Estimated by a model fitted to DFT

rhombohedral KNdS2(0001) deposited on rhombohedral Sb2Te3(0001) / ML-r²SCAN+rVV10 / ideal work of separation: 0.3 J/m^2
fcc Cu(111) deposited on orthorhombic Ca3SiO(110) / ML-r²SCAN+rVV10 (remark: this method failed a lab check: work of separation) / ideal work of separation: 1.8 J/m^2
P6/mmm NbB2(0001) on P-3c1 Mg4Ta2O9(0001) / ML-r²SCAN+rVV10 (remark: this method failed a lab check: work of separation) / ideal work of separation: 2.7 J/m^2
hexagonal Pm(0001) deposited on CsCl-type ThTe(110) / ML-r²SCAN+rVV10 / ideal work of separation: 1.9 J/m^2